Calculated results with some random noise added

Compound & Space group & System & Method & Result \\
\hline
diamond-cubic Ge & - & migration of the Ta interstitial, 1+ charge state, unpaired electrons: 2 & approximate r²SCAN & migration barrier in all three dimensions 1.04 eV \\
zinc-blende InP & - & migration of the Au interstitial, 1+ charge state & approximate r²SCAN & migration barrier in all three dimensions 0.2 eV \\
monoclinic ZrO$_{2}$ & - & vacancy-mediated N diffusion on the O sublattice, 1+ charge state & approximate HSE & migration energy for two-dimensional diffusion in the (1 0 0) plane 2.32 eV \\
BN & P63/mmc & P migration by the vacancy mechanism, hexagonal, on N's site, paired with a vacancy of N, charge +1 & approximate r²SCAN & migration energy for two-dimensional diffusion in the (0 0 1) plane 4.67 eV \\
Sc2O3 & Ia-3 & Cu migration by the interstitial mechanism, bixbyite, charge +1 & approximate r²SCAN & migration barrier in all three dimensions 0.42 eV \\